Properties predicted by machine learning for known or invented materials (not first-principles results):

[ML-r2SCAN+rVV10] pyrite CuS2(100) deposited on cubic Si(100) (remark: this method failed a lab check): work per unit area to separate the interface into two free surfaces = 1.81 J/m2
[ML-r2SCAN+rVV10] Br3Cl3Sc2(010) (space group Pc): valence band maximum below the vacuum level = 7.77 eV
[ML-HSE06 hybrid DFT] As2Se3Si3 (space group I-4): predicted band gap E_g = 2.20 eV
[ML-r2SCAN meta-GGA] AlP(001) covered by MoIr: areal energy density of the interface = 1.16 J/m2
[ML-r2SCAN+rVV10] non-crystalline La-Nb-Si-Bi-O (cation ratio La:Nb:Si:Bi = 59:16:15:10) (remark: a learned potential made the glass): formation energy relative to the pure elements = -3.31 eV/atom
[ML-r2SCAN meta-GGA] Mo2N6Ti3(0001) (space group R-3m): WF = 6.58 eV
[ML-r2SCAN meta-GGA] Np2O2Se (space group P-3m1): bulk modulus K = 100 GPa
[an ML model of a learned potential] non-crystalline silicon-arsenic-sulfur (3 at.% Si, 26 at.% As and 71 at.% S): density = 2.57 g/cm³
[ML-r2SCAN meta-GGA] Bi4CdS7 (space group P-3m1), S and Cd on each other's sites, charge: 0: energy required to interchange two atoms on nearby lattice sites = 2.92 eV
[ML-HSE06 hybrid DFT] Br4Ce4I7Pb2Tl5 (space group P4mm): predicted band gap E_g = 1.98 eV
[ML-r2SCAN meta-GGA] Ti2W3Pt (space group P4/mmm), (001) surface: specific surface energy = 2.33 J/m2
[ML-r2SCAN with HSE06 band edges] AlGaN2(10-10) covered by VRh3 (remark: this method failed a lab check): n-type Schottky barrier = 2.01 eV